A (11-1) slab of Sc8Si7SeN8O16 (C2/m, No. 12) (from the bulk band edges) was studied in ML-r2SCAN meta-GGA, where its E_vac − E_VBM equals 5.91 eV.

A (111) slab of NdOF (P4/nmm, No. 129) (from the bulk band edges) was studied in ML-HSE06 hybrid DFT (remark: 4f levels left out), where its E_vac − E_VBM equals 6.75 eV.

A (001) slab of Sr2SiS4 (P21/c, No. 14) (from the bulk band edges) was studied in ML-r2SCAN meta-GGA, where its E_vac − E_VBM equals 4.70 eV.

The (11-1) surface of Cs2HgS2 (C2/m) (from the bulk band edges) was studied in ML-HSE06 hybrid DFT, where its E_vac − E_VBM equals 4.46 eV.

Within ML-r²SCAN+U, a (11-22) slab of PtHfTiO6 (P312, No. 149) (from the bulk band edges) is found to have an E_vac − E_VBM of 6.92 eV.

The (01-12) surface of AgZr2(PO4)3 (R-3c) (from the bulk band edges) was studied in ML-r2SCAN meta-GGA, where its E_vac − E_VBM equals 7.73 eV.

A (001) slab of Sr2GeO4 (P21/c, No. 14) (from the bulk band edges) was studied in ML-HSE06 hybrid DFT, where its E_vac − E_VBM equals 5.42 eV.

Within ML-r2SCAN meta-GGA, the (201) surface of Li2Ge2S5 (Pmm2) (from the bulk band edges) is found to have an E_vac − E_VBM of 5.96 eV.

A (100) slab of Hg3OCl4 (P213, No. 198) (from the bulk band edges) was studied in ML-r2SCAN meta-GGA, where its E_vac − E_VBM equals 7.43 eV.

A (01-15) slab of Ba2CdC6O12 (R-3, No. 148) (from the bulk band edges) was studied in ML-HSE06 hybrid DFT, where its E_vac − E_VBM equals 7.40 eV.

A (10-10) slab of Ni2Sc2O5 (P-3m1, No. 164) (from the bulk band edges) was studied in ML-HSE06 hybrid DFT, where its E_vac − E_VBM equals 6.04 eV.

A (110) slab of InVO4 (Cmcm, No. 63) (from the bulk band edges) was studied in ML-HSE06 hybrid DFT, where its E_vac − E_VBM equals 10.24 eV.

The (100) surface of HgCrV2O7 (P-1) (from the bulk band edges) was studied in ML-r²SCAN+U, where its E_vac − E_VBM equals 6.20 eV.

Within ML-HSE06 hybrid DFT, a (10-1) slab of TbInSiO5 (P21/c, No. 14) (from the bulk band edges) (remark: 4f levels left out) is found to have an E_vac − E_VBM of 7.95 eV.

A (01-12) slab of MgBr2 (R-3m, No. 166) (from the bulk band edges) was studied in ML-r²SCAN+U+rVV10, where its E_vac − E_VBM equals 7.78 eV.

A (12-32) slab of Ba5Zn9Sn3Se12S8 (R3m, No. 160) (from the bulk band edges) was studied in ML-HSE06 hybrid DFT, where its E_vac − E_VBM equals 5.66 eV.